SrHf0.75Ti0.25O3/LaAl0.5Sc0.5O3 on GdScO3(001) | an ML model of a dielectric-dependent hybrid + SOC (remark: this method failed a lab check) | valence-band offset (SrHf₀.₇₅Ti₀.₂₅O₃ minus LaAl₀.₅Sc₀.₅O₃) -0.2 eV